Output of a DFT surrogate

1. GeHfTe₄ (Cmc2₁, orthorhombic): ML-r2SCAN and r2SCAN+rVV10 static dielectric constant 16.7
2. Dy2TiO5 (Pnma): ML-r²SCAN static dielectric constant 15.1